Estimates from a network trained on simulations for real and hypothetical materials (not calculations):

bilayer HfFeSe4 was studied in ML-r2SCAN+rVV10 (remark: this method failed a lab check), where its work of separation equals 0.347 J m⁻². Within ML-r2SCAN+U and HSE06, AgNiAuF6 in P-31c is found to have an electronic dielectric constant of 4.20.